Estimates, from a fitted model

ML-estimated volume per atom [Å³ per atom]:
Na7FeH2V4O12F4 | 12.4
R-3 MnPbF6 | 13.1
P21/c ZnH16Cl2O16 | 9.3
ordered AgAl0.25Ga0.75Se2 | 24
Sr6La2Zr4O17 | 15.1
Mo2CF8 | 14.2
SrNdSn2S6 | 23
Ce4Ge2S3O7 | 16.6